In0.63Zn0.22Sn0.15O1.465 glass | ML-r²SCAN (remark: a learned potential made the glass) | static dielectric constant 15.6
As4Se96 glass | ML-r²SCAN (remark: a learned potential made the glass) | static dielectric constant 8.3
Al0.38Mg0.26Zr0.25La0.11OxNy glass (N/(N+O) = 0.09) | ML-r²SCAN (remark: a learned potential made the glass) | static dielectric constant 15.2
Zr26.9Sr6Hf2.5O64.7 glass | ML-r²SCAN (remark: a learned potential made the glass) | static dielectric constant 21.1
amorphous Ti51Ta31Ba10Mo8 oxide | ML-r²SCAN (remark: a learned potential made the glass) | static dielectric constant 23.1
Sn0.65Si0.29In0.06O1.97 glass | ML-r²SCAN (remark: a learned potential made the glass) | static dielectric constant 11.1
Ga0.86Ge0.14O1.57 glass | ML-r²SCAN (remark: a learned potential made the glass) | static dielectric constant 10.8
Y0.59Zr0.34Ti0.07O1.705 glass | ML-r²SCAN (remark: a learned potential made the glass) | static dielectric constant 20.8